Learned estimates of DFT results (not simulated directly):

With ML-DFT (r2SCAN), we obtain for Ca$_3$LaTi$_4$O$_{12}$(110) surface (Im$\bar{3}$) an E$_{surf}$ of 1.38 J m⁻².